Estimated by a model fitted to DFT

We ran ML-estimated HSE06 on In substituting for Ti next to a single W atom replacing Ti in rutile TiO2 and found that its binding energy (positive if they attract) (In_Ti(-1) + W_Ti(+1) → In_Ti–W_Ti(0)) is 0.13 eV.